Machine-learning estimates, not calculations

crystal  space group  system  theory  remark  result
beta-Si3N4  -  Hf_Si-Ta_Si pair  surrogate HSE06  -  binding energy for all-neutral constituents 0.54 eV
monoclinic HfO2  -  one I atom in place of a host O atom and Lu substituting for Hf on neighbouring sites  ML-predicted HSE06  -  complex binding energy, I_O(+1) + Lu_Hf(-1) → I_O–Lu_Hf(0) 0.57 eV
SnO  P4/nmm  migration of interstitial Be, tetragonal, charge +2  surrogate HSE06  -  migration barrier 0.77 eV
MgO  -  gallium-on-magnesium substitution adjacent to vanadium at an interstitial site  ML-DFT-HSE06  shallow levels aren't counted  acceptor ionization energy (−/0) 6.05 eV
rutile GeO2  P42/mnm  sulfur at an oxygen site next to a Li_i interstitial  surrogate HSE06  -  binding energy (positive if they attract) (S_O(+4) + Li_i(+1) → S_O–Li_i(+5)) -0.87 eV
bulk 2H-WS2  -  nearest-neighbour configuration of a single P atom replacing S and one Li atom in an interstitial position  surrogate HSE06  -  neutral binding energy 2.02 eV
SiC  F-43m  oxygen hopping via vacancies, 3C, on Si's site, paired with a vacancy of Si, charge +1  surrogate r2SCAN  -  migration barrier 6.73 eV
hexagonal GaN  -  F_N-Nb_Ga complex  surrogate HSE06  -  charge-neutral pair binding energy 0.91 eV
wurtzite ZnO  -  C on Zn's site next to Ti on Zn's site  estimated HSE06  shallow levels aren't counted  thermodynamic +4/+2 level above the valence band 1.39 eV
diamond-cubic Ge  Fd-3m  Sr at a site normally held by Ge directly beside the B-on-Ge substitution  ML-HSE06  shallow levels aren't counted  transition level above valence band (+1/0) 0.01 eV
θ-Al2O3  -  S on the O site paired with Zn at an Al site  surrogate HSE06  -  association energy for S_O(+1) + Zn_Al(-1) → S_O–Zn_Al(0) 1.23 eV
A-La2O3  -  first-neighbour pair formed by an extra Cl atom between lattice sites and a single Ga atom replacing O  estimated HSE06  -  binding energy of the pair in charge state -4 0.32 eV